1. Sc7BiB4Sb2P2 (Pmmm): ML-r2SCAN imaginary dielectric function ε2 (interband only) at 1.25 eV 18.2